These calculated values have been blurred a little, so none is exact.

The approximate DFT-HSE06 data give the metastable (0/1-) defect level below the bottom of the conduction band for Ga on the Al site adjacent to Ga on the Al site in α-aluminum(III) oxide as about 0.25 eV.
The table lists the approximate DFT-r2SCAN highest transition state energy for dopant hopping for V(Y)-mediated Sc(Y) diffusion in bixbyite yttrium sesquioxide (q = -3) as about 2.15 eV.
In approximate DFT-r2SCAN, the segregation energy E_seg from the AlAs interior associated with silicon sitting on aluminum or gallium sites where the AlAs layer meets the underlying GaAs(001) (sheet concentration of 1.56×10¹⁴ atoms/cm²) is 0.03 eV.
For reference, the approximate DFT-HSE06 segregation energy E_seg from the Si₀.₇₅Ge₀.₂₅ interior for Na as an interstitial at the interface of Si0.75Ge0.25 on Si(110) (1.19×10¹⁴ per cm²) (remark: the alloy is an ordered stand-in) is 0.04 eV.
With the approximate r2SCAN+rVV10 with HSE06 band edges functional, the valence band offset of PdSe₂ with respect to BN for a BN/PdSe₂ van der Waals heterostructure (remark: this method failed a lab check: barrier for holes) works out to about 1.4 eV.
With the approximate DFT-r2SCAN functional, the migration barrier within the (0 0 1) plane for Znᵢ migration in gallium mononitride (GaN) (q = +2) works out to 1.38 eV.
The approximate DFT-HSE06 value of the complex binding energy (energy cost of separating the pair) for V(O)²⁺ + V(Zr)¹⁻ -> (V(O)-V(Zr))¹⁺ for an oxygen–zirconium divacancy in hafnium zirconate (HfZrO₄) (Pc, chemically ordered alloy) (remark: the host may rearrange around v_O–v_Zr(+1); the host may rearrange around v_Zr(-1); v_Zr can rearrange into a lower defect) is about 1.57 eV.
For reference, the approximate DFT-r2SCAN segregation energy E_seg from the GaSb interior for an interstitial hydrogen atom at the interface of InAs grown on (001)-oriented GaSb (sheet concentration of 1.33×10¹⁴ atoms/cm²) is about 0.03 eV.
The approximate DFT-HSE06 functional places the complex binding energy (energy cost of separating the pair) for neutral defects for F on O's site next to F on O's site in anatase TiO2 (I41/amd) at about -0.21 eV.
The approximate DFT-r2SCAN prediction for the vacancy formation energy E_f of V(Ru)-mediated Pd(Ru) diffusion in elemental ruthenium (Ru) is about 2.84 eV.
If you need the complex binding energy (energy cost of separating the pair) for Fermi level at the valence band maximum for N on the O site adjacent to N on the O site in hafnon (hafnium(IV) silicate) (remark: the host may rearrange around N_O–N_O(+3); N_O(+5) may not be converged; the host may rearrange around N_O(+5)), approximate DFT-HSE06 gives about -3.18 eV.
The barrier height ΦBn obtained with approximate r2SCAN with HSE06 band edges for Hf₂Ga on diamond(110) (remark: this method failed its lab check) is 4.62 eV.
The approximate r2SCAN+rVV10 work of separation without relaxation for ML MoS₂ in contact with Zn(101̄0) is 0.46 J m-2.
For the valence band offset of BaSiN₂ with respect to KLaO₂ of the BaSiN₂(010)/KLaO₂(101̄4) heterojunction, approximate r2SCAN+rVV10 with HSE06 band edges yields 2.27 eV.
Method: approximate r2SCAN+rVV10; property: work of interfacial separation; structure: P(010) deposited on Y₂SiO₅(201̄); value: 0.24 J m-2.
